Rough figures, taken from calculations and perturbed at random

Crystal	Symmetry	System	Theory	Remark	Pair binding energy ((C_O-N_O) (q = +3) formed from C_O (q = +4) + N_O (q = -1), isolated defects minus complex) [eV]
HfO₂	Pca2₁	complex of a C dopant on an O site and a N dopant on an O site	approximate DFT-HSE06	the host may rearrange around C_O(+4)	2.57